Compound, Theory, Remark, Formation energy per atom [eV/atom]
Ni37Al43B20 glass, ML-r2SCAN, a learned potential made the glass, -0.29
amorphous Co78Cu18B4, ML-r2SCAN, a learned potential made the glass, 0.15
amorphous 42.2Al2O3-30.2Ta2O5-27.6HfO2 (mol%), ML-r²SCAN+rVV10, a learned potential made the glass, -3.22
amorphous Hf56Mg44 oxide, ML-r²SCAN+rVV10, a learned potential made the glass, -3.45
amorphous 51.5ZrO2-19.8La2O3-28.7TiO2 (mol%), ML-r²SCAN+rVV10, a learned potential made the glass, -3.66
amorphous 70.9B2O3-10.9K2O-18.2TiO2 (mol%), ML-r²SCAN+rVV10, a learned potential made the glass, -2.63
Co34Ni43Hf12B11 glass, ML-r2SCAN, a learned potential made the glass, -0.10
amorphous 71SiO2-18.1B2O3-11Al2O3 (mol%), ML-r²SCAN+rVV10, a learned potential made the glass, -2.87